ML estimates:

* Lu2 Mg2 Ti3 in #65: ML-r²SCAN spectral reflectance R(λ) at 450 nm 59.7 %
* chalcopyrite MgGeAs2(110), from the bulk band edges: ML-HSE06 EA 3.81 eV
* Ir2 Mo1 Pt1 in #40: ML-r²SCAN spectral width of the hyperbolic regime 0.000 eV
* Cr2 O8 Sr1 Tl2 in #166: ML-r²SCAN shifted to the HSE06 gap index of refraction at 589 nm 2.31